Surrogate-model predictions for possibly hypothetical materials.

Zn16Ni3Ge in Ama2, #40 by ML-DFT (r2SCAN) → r2SCAN plasma frequency 5.05 eV
AlCrCuPd in R3, #146 by ML-DFT (r2SCAN) → Drude plasma frequency 3.16 eV